ML-r2SCAN+U predicts that the (0001) surface of PbScPuO6 in P-31c (from the bulk band edges) has an electron affinity of 4.56 eV.

ML-r2SCAN+U predicts that the (105) facet of GaAlO4 in #109 (from the bulk band edges) has an electron affinity of 3.56 eV.

ML-DFT (r2SCAN) predicts that the (11-3) facet of Sr2CdUO6 in #14 (from the bulk band edges) has an electron affinity of 3.64 eV.

ML-hybrid DFT (HSE06) gives the (111) facet of Ba2LaAsO6 in #225 (from the bulk band edges) an electron affinity of -1.63 eV.

ML-DFT (r2SCAN) gives the (110) surface of LiSrAsO4 in Pnma (from the bulk band edges) an electron affinity of 2.46 eV.

ML-hybrid DFT (HSE06) predicts that the (001) surface of BiB(SeO3)3 in P212121 (from the bulk band edges) has an electron affinity of 2.40 eV.

ML-hybrid DFT (HSE06) gives the (110) facet of GeP2Se4 in #55 (from the bulk band edges) an electron affinity of 4.06 eV.

ML-DFT (r2SCAN) predicts that the (100) surface of SrCu4S3 in Cmcm (from the bulk band edges) has an electron affinity of 4.03 eV.

ML-hybrid DFT (HSE06) predicts that the (112) facet of KHF2 in #140 (from the bulk band edges) has an electron affinity of -0.33 eV.

ML-hybrid DFT (HSE06) gives the (101) facet of In2SiS in #122 (from the bulk band edges) an electron affinity of 3.95 eV.

ML-r2SCAN+rVV10 predicts that the (111) surface of Cs2Co2PdSe4 in Fmmm (from the bulk band edges) has an electron affinity of 3.37 eV.

ML-hybrid DFT (HSE06) gives the (100) surface of ZnTiSiO5 in C2/c (from the bulk band edges) an electron affinity of 3.76 eV.

ML-DFT (r2SCAN) gives the (001) facet of Mg6Ge2Si in #71 (from the bulk band edges) an electron affinity of 3.40 eV.

ML-r2SCAN+rVV10 predicts that the (103) facet of Cu2BAlSe4 in #121 (from the bulk band edges) has an electron affinity of 3.73 eV.

ML-hybrid DFT (HSE06) gives the (110) facet of Y3VO7 in #20 (from the bulk band edges) an electron affinity of 4.20 eV.

ML-DFT (r2SCAN) gives the (011) facet of NdV2S4 in #15 (from the bulk band edges) (remark: 4f levels left out) an electron affinity of 4.55 eV.

ML-DFT (r2SCAN) predicts that the (100) facet of Cs2CuNbTe4 in #70 (from the bulk band edges) has an electron affinity of 2.88 eV.

ML-DFT (r2SCAN) gives the (021) facet of LuBiO4 in #15 (from the bulk band edges) an electron affinity of 6.03 eV.

ML-hybrid DFT (HSE06) gives the (010) facet of TiNb2O7 in #8 (from the bulk band edges) an electron affinity of 4.68 eV.

ML-hybrid DFT (HSE06) gives the (101) facet of Zn3CrO6 in #113 (from the bulk band edges) an electron affinity of 4.86 eV.

ML-hybrid DFT (HSE06) gives the (110) facet of Sr2PbS4 in #40 (from the bulk band edges) an electron affinity of 3.87 eV.

ML-r2SCAN+rVV10 predicts that the (100) facet of C8H10SrN2O7 in #15 (from the bulk band edges) has an electron affinity of 1.54 eV.

ML-DFT (r2SCAN) gives the (111) facet of Sr3Sn2O7 in #63 (from the bulk band edges) an electron affinity of 1.81 eV.

ML-hybrid DFT (HSE06) predicts that the (0001) facet of CaTi(GaO3)2 in #148 (from the bulk band edges) has an electron affinity of 0.28 eV.

ML-hybrid DFT (HSE06) predicts that the (100) facet of SrSe2F10 in #15 (from the bulk band edges) has an electron affinity of 2.49 eV.

ML-DFT (r2SCAN) gives the (001) surface of Cu2Nb2O7 in C2/c (from the bulk band edges) an electron affinity of 5.33 eV.

ML-hybrid DFT (HSE06) predicts that the (10-14) facet of NaMgH3 in #166 (from the bulk band edges) has an electron affinity of 1.52 eV.

ML-hybrid DFT (HSE06) predicts that the (010) surface of CsCu2Sc3Se6 in C2/m (from the bulk band edges) has an electron affinity of 3.31 eV.

ML-hybrid DFT (HSE06) gives the (010) facet of C5H5CoCl5O3 in #2 (from the bulk band edges) an electron affinity of 3.29 eV.

ML-DFT (r2SCAN) gives the (100) facet of Sr2MgAl2Si3O12 in #2 (from the bulk band edges) an electron affinity of 2.03 eV.

ML-hybrid DFT (HSE06) gives the (101) facet of Ba2Ga2ZnO2S2 in #139 (from the bulk band edges) an electron affinity of 2.45 eV.

ML-r2SCAN+U predicts that the (110) facet of SrNdCrO4 in #107 (from the bulk band edges) (remark: 4f levels left out) has an electron affinity of 2.45 eV.